At the ML model of a dielectric-dependent hybrid + spin-orbit coupling level, the β-In₀.₅Al₀.₅GaO₃/β-Ga₂O₃ heterojunction, coherently strained to (001)-oriented β-Al₁.₂₅Ga₀.₇₅O₃ (remark: this method failed a lab check) shows a VBO (β-Al₀.₅In₀.₅GaO₃ − β-Ga₂O₃) of 0.32 eV.
According to an ML model of a dielectric-dependent hybrid + spin-orbit coupling, the β-In₀.₅Al₀.₅GaO₃/β-Ga₁.₅In₀.₅O₃ heterojunction, coherently strained to (010)-oriented β-Al₀.₂₅Ga₁.₇₅O₃ (remark: this method failed a lab check) has a VBO (β-Al₀.₅In₀.₅GaO₃ − β-In₀.₅Ga₁.₅O₃) of 0.17 eV.
At the ML model of a dielectric-dependent hybrid + spin-orbit coupling level, β-Al0.75Ga1.25O3/β-Al1.5Ga0.5O3 on β-Al1.25In0.25Ga0.5O3(001) (remark: this method failed a lab check) shows a VBO (β-Al₀.₇₅Ga₁.₂₅O₃ − β-Al₁.₅Ga₀.₅O₃) of 0.23 eV.
At the ML model of a dielectric-dependent hybrid + spin-orbit coupling level, the PbTiO₃/PbGe₀.₅Ti₀.₅O₃ heterojunction, coherently strained to (001)-oriented LSAT (remark: this method failed a lab check) shows a VBO (PbTiO₃ − PbTi₀.₅Ge₀.₅O₃) of 0.23 eV.
According to an ML model of a dielectric-dependent hybrid + spin-orbit coupling, the BaSnO₃/LaAlO₃ heterojunction, coherently strained to (001)-oriented BiAl₀.₇₅Ga₀.₂₅O₃ (remark: this method failed a lab check) has a VBO (BaSnO₃ − LaAlO₃) of -0.63 eV.
At the ML model of a dielectric-dependent hybrid + spin-orbit coupling level, the β-Ga₀.₅Al₁.₅O₃/β-AlGa₀.₅In₀.₅O₃ heterojunction, coherently strained to (2̄01)-oriented β-Ga₂O₃ (remark: this method failed a lab check) shows a VBO (β-Al₁.₅Ga₀.₅O₃ − β-AlIn₀.₅Ga₀.₅O₃) of -0.60 eV.
According to an ML model of a dielectric-dependent hybrid + spin-orbit coupling, the β-Ga₀.₅Al₁.₅O₃/β-Ga₂O₃ heterojunction, coherently strained to (001)-oriented β-Al₁.₂₅In₀.₂₅Ga₀.₅O₃ (remark: this method failed a lab check) has a VBO (β-Al₁.₅Ga₀.₅O₃ − β-Ga₂O₃) of -0.27 eV.
According to an ML model of a dielectric-dependent hybrid + spin-orbit coupling, the SrZrO₃/KTaO₃ heterojunction, coherently strained to (001)-oriented La₀.₅Bi₀.₅Al₀.₇₅Sc₀.₂₅O₃ (remark: this method failed a lab check) has a VBO (SrZrO₃ − KTaO₃) of -0.03 eV.
At the ML model of a dielectric-dependent hybrid + spin-orbit coupling level, BaSn0.5Ge0.5O3/KTa0.25Nb0.75O3 on K0.5Na0.5TaO3(001) (remark: this method failed a lab check) shows a VBO (BaSn₀.₅Ge₀.₅O₃ − KTa₀.₂₅Nb₀.₇₅O₃) of 0.03 eV.
At the ML model of a dielectric-dependent hybrid + spin-orbit coupling level, Ba0.5Ca0.5ZrO3/KTa0.25Nb0.75O3 on SrZr0.5Sn0.5O3(001) (remark: this method failed a lab check) shows a VBO (Ba₀.₅Ca₀.₅ZrO₃ − KTa₀.₂₅Nb₀.₇₅O₃) of -0.63 eV.
According to an ML model of a dielectric-dependent hybrid + spin-orbit coupling, the BaTi₀.₇₅Sn₀.₂₅O₃/SrSnO₃ heterojunction, coherently strained to (001)-oriented LSAT (remark: this method failed a lab check) has a VBO (BaSn₀.₂₅Ti₀.₇₅O₃ − SrSnO₃) of 0.76 eV.
At the ML model of a dielectric-dependent hybrid + spin-orbit coupling level, the PbSnO₃/Y₀.₅La₀.₅ScO₃ heterojunction, coherently strained to (001)-oriented PrScO₃ (remark: this method failed a lab check) shows a VBO (PbSnO₃ − La₀.₅Y₀.₅ScO₃) of 0.58 eV.